Estimated by a model fitted to DFT

When a Na_La substitution beside substitutional Ca on the La sublattice in hexagonal La2O3 (P-3m1) is calculated with surrogate HSE06, the Fermi-level-dependent binding energy at the conduction band's bottom is -0.15 eV.
We ran estimated HSE06 on one Ca atom in place of a host La atom next to interstitial N in rhombohedral LaAlO3 and found that its equilibrium binding energy at the conduction band's bottom is 0 eV.